# Machine-learning estimates (not calculations)

With ML-GW (G0W0 from r2SCAN), we obtain for LaAcTc₂O₁₀ (#147) a predicted E_gap of 4.56 eV.

With ML-HSE06 hybrid DFT, we obtain for amorphous Sc₁₆.₈Si₁₆.₈Mg₉.₅O₃₄.₁N₂₂.₈ (remark: a learned potential made the glass) a predicted energy gap including band tails of 3.97 eV.

Calculations on HgInUBr₆ (#163) with ML-r2SCAN+rVV10 yield an E_f of -1.12 eV/atom.

Calculations on Hf₈Cu₂Sr (#12) with ML-r2SCAN meta-GGA yield a Drude plasma energy ħΩ_p of 2.12 eV.

Calculations on ordered In₀.₇₅Ga₀.₂₅P (#121) with ML-HSE06 hybrid DFT yield a predicted E_gap of 1.66 eV.

With ML-r2SCAN+U, we obtain for CrCl₃·6H₂O (#15) a predicted E_gap of 3.58 eV.

With ML-r2SCAN meta-GGA, we obtain for BaHgZnSi2 (I-4m2) an E_f of -0.30 eV/atom.

With ML-r2SCAN meta-GGA, we obtain for the Ir host with Y solute at T = 650 K a grain boundary segregation free energy of -1.47 eV.